Surrogate-model predictions

At the ML-estimated r2SCAN+rVV10 level, Pnma Ba3GeO(010) on R-3c PrAlO3(01-12) shows a W_sep of 2.3 J/m^2. According to ML-estimated r2SCAN+rVV10, CaF2-type NiSi2(110) covered by cubic TiW(100) [bcc (100)] has a W_sep of 3.9 J/m^2. At the ML-estimated r2SCAN+rVV10 level, cubic YbHg(111) covered by rhombohedral Y2C(10-14) shows a W_sep of 1.7 J/m^2. At the ML-estimated r2SCAN+rVV10 level, orthorhombic TcP3(100) covered by hexagonal close-packed Lu(10-10) (remark: this method failed a lab check: work of separation) shows a W_sep of 3.4 J/m^2. According to ML-estimated r2SCAN+rVV10, orthorhombic Sr2Si(001) covered by orthorhombic SrCaSi(001) has a W_sep of 1.5 J/m^2. According to ML-estimated r2SCAN+rVV10, hexagonal GaS(0001) covered by body-centered cubic Na(110) (remark: this method failed a lab check: work of separation) has a W_sep of 0.5 J/m^2. At the ML-estimated r2SCAN+rVV10 level, Au(111) on PbO(001) (litharge structure) (remark: this method failed a lab check: a work of adhesion's change between two substrates) shows a W_sep of 0.7 J/m^2. According to ML-estimated r2SCAN+rVV10, cubic ScAl3(111) covered by tetragonal Ti3Ge(110) has a W_sep of 2.8 J/m^2.